These calculated values have been blurred a little, so none is exact.

Approximate r2SCAN+rVV10 with HSE06 band edges puts the conduction band discontinuity ΔEc (positive if higher in BiOCl) for a BiOCl/Bi2Te2Se van der Waals heterostructure at 0.6 eV.
The short answer is that the approximate r2SCAN+rVV10 with HSE06 band edges conduction band discontinuity ΔEc (positive if higher in BiTeCl) for a BiTeCl/SnS2 van der Waals heterostructure is about 0.0 eV.
For the conduction band discontinuity ΔEc (positive if higher in PtTeSe) for PtTeSe on Sb2Te3, the approximate r2SCAN+rVV10 with HSE06 band edges value is 0.3 eV.
Result for a SnSe/PtSe2 van der Waals heterostructure, approximate r2SCAN+rVV10 with HSE06 band edges level, conduction band discontinuity ΔEc (positive if higher in SnSe): about 0.82 eV.
Question: For a WS2/SnSe van der Waals heterostructure, what is the conduction band discontinuity ΔEc (positive if higher in WS2) in approximate r2SCAN+rVV10 with HSE06 band edges? Answer: -0.7 eV.
If approximate r2SCAN+rVV10 with HSE06 band edges is used for a MgAl2Se4/MoSTe van der Waals heterostructure, the resulting conduction band discontinuity ΔEc (positive if higher in MgAl2Se4) is -0.10 eV.
Our approximate r2SCAN+rVV10 with HSE06 band edges estimate of the conduction band discontinuity ΔEc (positive if higher in HfS3) for HfS3 on WSSe is about -1.1 eV.
Checked the approximate r2SCAN+rVV10 with HSE06 band edges conduction band discontinuity ΔEc (positive if higher in Mo0.5W0.5S2) for Mo0.5W0.5S2 on WTeS and got about 0.04 eV.
In approximate r2SCAN+rVV10 with HSE06 band edges, the conduction band discontinuity ΔEc (positive if higher in MgI2) associated with MgI2 on InSe is about 1.59 eV.
Q: What is the approximate r2SCAN+rVV10 with HSE06 band edges conduction band discontinuity ΔEc (positive if higher in SnO) for a SnO/CH van der Waals heterostructure? A: -1.08 eV.
Here the conduction band discontinuity ΔEc (positive if higher in Mo0.5W0.5S2) for a MoxW1−xS2 (x = 0.5)/GeI2 van der Waals heterostructure is given by approximate r2SCAN+rVV10 with HSE06 band edges as about -0.74 eV.
For a PtSSe/PtTeSe van der Waals heterostructure, we find the approximate r2SCAN+rVV10 with HSE06 band edges conduction band discontinuity ΔEc (positive if higher in PtSSe) to be 0.09 eV.
